Estimates, from a fitted model

Columns: ML-estimated highest zone-center phonon frequency [cm⁻¹]; ML-estimated formation enthalpy [eV atom⁻¹]; ML-estimated melting temperature [K]; ML-estimated incompressibility [GPa]
H₄PBr, 2400, -0.27, 341, 12.8
K₂P₃S₈, 610, -0.68, 659, 13.9
V₂CrO₄ (vanadium chromium oxide) (C2/m, no. 12), 670, -2.5, 2124, 161
ZrSiSe₄, 480, -1.0, 1338, 34.9
KHgCl₂ (potassium mercury chloride), 220, -1.4, 617, 18.0
Hg0.94Zn0.06Te, 160, -0.17, 899, 43.5
Cs₂O₈PbS₂, 1100, -1.8, 1035, 31.3
CdVO₂ (cadmium vanadium oxide), 580, -1.9, 1844, 148
PdRh2Sn2, 250, -0.55, 1468, 163
Fe2CuAs2O9, 970, -1.5, 1304, 83
Y-Sn compound Y₄Sn₃, 200, -0.8, 1848, 63
SrGaAsO₅, 930, -2.4, 1601, 94
Ba1.8Sr0.2CaOsO6, 770, -2.6, 2040, 129
Fe₄ZnC₃ (iron zinc carbide), 770, 0.04, 1433, 183
NiS₁.₈₃Se₀.₁₇ (Pa3̄, no. 205), 460, -0.43, 1203, 91
GeTa₄O₈, 780, -2.6, 1950, 171